Estimated by a model fitted to DFT

{"compound": "monoclinic HfO2", "space_group": "P21/c", "system": "La on Hf's site next to Li on Hf's site", "method": "ML-HSE", "remark": "shallow levels aren't counted", "(-1/-2) double acceptor level above the valence band [eV]": 1.42}
{"compound": "MgO", "system": "Sc–Se complex (Sc_Mg–Se_O)", "method": "ML-HSE", "remark": "shallow levels aren't counted", "(+2/+1) double donor level above the valence band [eV]": 0.59}
{"compound": "ceria (CeO2)", "system": "Sc–Zr complex (Sc_Ce–Zr_Ce)", "method": "ML-HSE", "remark": "shallow levels aren't counted", "(+2/+1) double donor level above the valence band [eV]": 0.69}
{"compound": "GaP", "system": "Ge–Na complex (Ge_Ga–Na_i)", "method": "estimated HSE", "E_bind for Ge_Ga[+1] + Na_i[+1] -> (Ge_Ga-Na_i)[+2] (isolated defects minus complex) [eV]": -0.38}
{"compound": "BN", "space_group": "F-43m", "system": "Zn on B's site next to a vacancy of N", "method": "ML-estimated HSE", "E_bind for Zn_B[-1] + V_N[0] -> (Zn_B-V_N)[-1] (isolated defects minus complex) [eV]": 2.82}
{"compound": "HfZrO4", "space_group": "Pc", "system": "K on Hf's site next to Mn on Zr's site, an ordered alloy", "method": "ML-HSE", "E_bind for K_Hf[-3] + Mn_Zr[0] -> (K_Hf-Mn_Zr)[-3] (isolated defects minus complex) [eV]": 0.53}
{"compound": "zinc-blende GaAs", "space_group": "F-43m", "system": "Sn on Ga's site next to interstitial Cu", "method": "ML-estimated HSE", "E_bind for Fermi energy at the valence band edge (isolated defects minus complex) [eV]": -0.27}
{"compound": "bixbyite In2O3", "system": "W–Cr complex (W_In–Cr_i)", "method": "ML-HSE", "remark": "shallow levels aren't counted", "(+3/+2) triple donor level above the valence band [eV]": 2.24}
{"compound": "Sc2O3", "space_group": "Ia-3", "system": "C migration by the vacancy mechanism, bixbyite, on O's site, paired with a vacancy of O, charge -2", "method": "ML-predicted r²SCAN", "migration barrier [eV]": 2.91}
{"compound": "InP", "space_group": "F-43m", "system": "Ni migration by the interstitial mechanism, zinc-blende, charge 0", "method": "estimated r²SCAN", "migration barrier [eV]": 0.75}
{"compound": "beta-Si3N4", "space_group": "P63/m", "system": "B on Si's site next to La on Si's site", "method": "surrogate HSE", "remark": "shallow levels aren't counted", "(0/-1) acceptor level above the valence band [eV]": 1.29}
{"compound": "monoclinic O2Zr", "system": "Ag–Ca complex (Ag_Zr–Ca_Zr)", "method": "ML-estimated HSE", "remark": "shallow levels aren't counted", "(0/-1) acceptor level above the valence band [eV]": 0.86}
{"compound": "rutile GeO2", "space_group": "No. 136", "system": "interstitial Mo (Mo_i) diffusion, singly positive", "method": "surrogate r²SCAN", "migration barrier [eV]": 1.67}
{"compound": "θ-Al2O3", "space_group": "No. 12", "system": "Si–Ti complex (Si_Al–Ti_Al)", "method": "ML-HSE", "E_bind for Si_Al[+1] + Ti_Al[0] -> (Si_Al-Ti_Al)[+1] (isolated defects minus complex) [eV]": 0.11}
{"compound": "Al", "system": "diffusion of Al-site Ga via Al vacancies", "method": "ML-predicted r²SCAN", "migration barrier [eV]": 0.84}
{"compound": "diamond-cubic Ge", "space_group": "Fd-3m", "system": "As on Ge's site next to Cl on Ge's site", "method": "estimated HSE", "E_bind for neutral defects (isolated defects minus complex) [eV]": 1.36}